Surrogate-model predictions for real and hypothetical materials.

Calculations on Ge3I4Br2 in Fdd2 with ML-r2SCAN+rVV10 yield a bulk modulus of 13.8 GPa.
Calculations on ordered Sr2Zr1.5Ti1.5O8 in C2 with ML-GGA-PBEsol yield a bulk modulus of 163 GPa.